Formula; Method; Remark; Valence offset (film less substrate) [eV]
RbErO2(0001) (R-3m) deposited on ZnSiN2(010) (Pna21); ML-r2SCAN+rVV10 with HSE06 band edges; 4f levels left out; 2.97
LaOF(001) (P4/nmm) deposited on ZrCoBi(110) (F-43m); ML-r2SCAN+rVV10 with HSE06 band edges; -; -3.29
SrS2(001) (I4/mcm) deposited on LaScO3(100) (Pnma); ML-r2SCAN+rVV10 with HSE06 band edges; -; 2.18
CsBr(110) (Pm-3m) deposited on Al2O3(100) (C2/m); ML-r2SCAN+rVV10 with HSE06 band edges; -; 1.14
Al2O3(0001) (R-3c) deposited on KLaO2(10-14) (R-3m); ML-r2SCAN+rVV10 with HSE06 band edges; -; -1.13
GaSe(0001) (P-6m2) deposited on Bi2Te2Se(0001) (R-3m); ML-r2SCAN+rVV10 with HSE06 band edges; -; -0.08
Pnma MoO3(100) on Pnma LaLuO3(001); ML-r2SCAN+rVV10 with HSE06 band edges; -; -1.88
BaF2(111) (Fm-3m) deposited on CrSi2(10-10) (P6222); ML-r2SCAN+rVV10 with HSE06 band edges; -; -6.08
PrOI(001) (P4/nmm) deposited on InNbO4(110) (P2/c); ML-r2SCAN+rVV10 with HSE06 band edges; 4f levels left out; 0.95
NaMgAs(001) (P4/nmm) deposited on AlInN2(100) (Pmc21) [wurtzite (11-20)]; ML-r2SCAN+rVV10 with HSE06 band edges; -; 0.50
BaSnO3(100) (Pm-3m) deposited on BaS(100) (Fm-3m); ML-r2SCAN+rVV10 with HSE06 band edges; -; -1.42
Tm2O3(110) (Ia-3) deposited on Al5C3N(0001) (P63/mmc); ML-r2SCAN+rVV10 with HSE06 band edges; 4f levels left out; -2.43
Pbcm CaNb2O4(010) on R3m InGaZnO4(11-20); ML-r2SCAN+rVV10 with HSE06 band edges; -; 3.02
AgInTe2(001) (I-42d) deposited on Sc2S3(001) (Fddd); ML-r2SCAN+rVV10 with HSE06 band edges; -; 0.87
Ba3Nb2O8(0001) (R-3m) deposited on SiO2(01-11) (P3221); ML-r2SCAN+rVV10 with HSE06 band edges; -; 1.84
Y2Si2O7(110) (C2/m) deposited on MoSe2(0001) (P63/mmc); ML-r2SCAN+rVV10 with HSE06 band edges; -; -2.32